These calculated values have been blurred a little, so none is exact

wurtzite GaN, F interstitial beside Mn substituting for Ga
functional: approximate HSE06
remark: Mn_Ga–F_i can rearrange into a lower defect; F_i can rearrange into a lower defect
binding energy (positive if they attract) (Mn_Ga(0) + F_i(-1) → Mn_Ga–F_i(-1)): 0.86 eV

α-quartz SiO2, Li interstitial in the first coordination shell of N occupying one O site
functional: approximate HSE06
remark: the host may rearrange around N_O–Li_i(-2); some electrons of N_O–Li_i(-2) may be the host's own; the host may rearrange around Li_i(-1)
binding energy (attraction positive) for N_O(-1) + Li_i(-1) → N_O–Li_i(-2): -0.03 eV

zinc-blende SiGe, missing Ge atom paired with an extra, interstitial O atom, an ordered alloy
functional: approximate HSE06
remark: v_Ge–O_i can rearrange into a lower defect; v_Ge(-1) can rearrange into a lower defect
binding energy (positive if they attract) (Fermi level at mid-gap): 2.07 eV

bulk 2H-MoS2, O-on-S substitution immediately neighbouring Se occupying one S site
functional: approximate HSE06
binding energy (positive if they attract) (O_S(0) + Se_S(0) → O_S–Se_S(0)): -0.52 eV